Surrogate-model predictions

formula  symmetry  case  theory  remark  result
bixbyite In$_2$O$_3$  -  Ga incorporated on the In sublattice paired with Te incorporated on the O sublattice (Ga$_\text{In}$–Te$_\text{O}$)  ML-estimated HSE06 hybrid DFT  -  complex binding energy for (Ga$_\text{In}$–Te$_\text{O}$)$^{4+}$ from Ga$_\text{In}^{0}$ + Te$_\text{O}^{4+}$ (energy cost of separating the pair) 1.21 eV
BN  F-43m  Be on B's site next to interstitial Cu  surrogate HSE06 hybrid DFT  -  complex binding energy for Fermi energy at mid-gap (energy cost of separating the pair) 1.37 eV
cubic GaAs  -  Y incorporated on the Ga sublattice paired with Zr incorporated on the Ga sublattice (Y$_\text{Ga}$–Zr$_\text{Ga}$)  surrogate HSE06 hybrid DFT  -  complex binding energy for Fermi energy at the conduction band edge (energy cost of separating the pair) 0.02 eV
hexagonal La2O3  P-3m1  Li on La's site next to interstitial H  surrogate HSE06 hybrid DFT  shallow levels aren't counted  E(+/-) - E$_{VBM}$ 1.18 eV
diamond cubic Si  -  substitutional Au dopant paired with a substitutional Ti dopant (Au$_\text{Si}$–Ti$_\text{Si}$)  ML-HSE06 hybrid DFT  shallow levels aren't counted  E(+/0) - E$_{VBM}$ 0.21 eV
cuprite Cu$_2$O  Pn$\bar{3}$m  Ge interstitial migration, charge state +2  ML-estimated r2SCAN meta-GGA  -  migration barrier 0.69 eV
β-Si3N4  P63/m  Sr on Si's site next to Y on Si's site  ML-estimated HSE06 hybrid DFT  shallow levels aren't counted  E$_{CBM}$ - E(+/0) 5.23 eV
bromellite (BeO)  -  F incorporated on the O sublattice paired with the Cu interstitial (F$_\text{O}$–Cu$_\text{i}$)  ML-estimated HSE06 hybrid DFT  shallow levels aren't counted  E(2+/0) - E$_{VBM}$ 5.96 eV
cubic ZnS  -  F incorporated on the S sublattice paired with a Zn vacancy (F$_\text{S}$–V$_\text{Zn}$)  ML-estimated HSE06 hybrid DFT  -  complex binding energy for (F$_\text{S}$–V$_\text{Zn}$)$^{+}$ from F$_\text{S}^{+}$ + V$_\text{Zn}^{0}$ (energy cost of separating the pair) 1.1 eV
zinc-blende SiGe  F-43m  Au on Si's site next to B on Si's site, an ordered alloy  ML-predicted HSE06 hybrid DFT  shallow levels aren't counted  E(+/0) - E$_{VBM}$ 0 eV
rock-salt TaC  Fm$\bar{3}$m  migration of the Si$_\text{C}$–V$_\text{C}$ pair  estimated r2SCAN meta-GGA  -  migration barrier 4.24 eV
rock-salt TiN  Fm$\bar{3}$m  migration of the Pt$_\text{N}$–V$_\text{N}$ pair  surrogate r2SCAN meta-GGA  -  migration barrier 3.64 eV
zinc-blende AlAs  F-43m  Ba on Al's site next to Te on As's site  ML-HSE06 hybrid DFT  -  complex binding energy for (Ba$_\text{Al}$–Te$_\text{As}$)$^{0}$ from Ba$_\text{Al}^{-}$ + Te$_\text{As}^{+}$ (energy cost of separating the pair) 0.57 eV
α-Al$_2$O$_3$  -  F incorporated on the O sublattice paired with Na incorporated on the Al sublattice (F$_\text{O}$–Na$_\text{Al}$)  ML-HSE06 hybrid DFT  shallow levels aren't counted  E(+/0) - E$_{VBM}$ 0.87 eV
hafnon (HfSiO$_4$)  -  Be incorporated on the Si sublattice paired with the Fe interstitial (Be$_\text{Si}$–Fe$_\text{i}$)  ML-HSE06 hybrid DFT  shallow levels aren't counted  E(-/2-) - E$_{VBM}$ 5.47 eV
bixbyite Y$_2$O$_3$  -  Sb incorporated on the Y sublattice paired with an Y vacancy (Sb$_\text{Y}$–V$_\text{Y}$)  ML-HSE06 hybrid DFT  -  complex binding energy for neutral pair from neutral constituents (energy cost of separating the pair) 4.24 eV